ML estimates (not first-principles results)

Formula  Theory  Remark  n-type barrier height [eV]
monolayer ZrNCl on ZrSiSe  ML-r2SCAN+rVV10 with HSE06 band edges  this method failed a lab check  0.37